| formula | symmetry | functional | result |
|---|---|---|---|
| Er3ScCuSnRu2 | P4/mmm | ML-r²SCAN | ρλ figure of merit along the worst transport axis 21.4 ×10⁻¹⁶ Ω m² |
| TaIr2Al4 | R-3m | ML-r²SCAN | B 195 GPa |
| InO2Te3 | C2/m | ML-r2SCAN+rVV10 | V/N 24.1 Å3/atom |
| La5MgIn4 | P4/mmm | ML-r²SCAN | reflectance at 650 nm 59.2 % |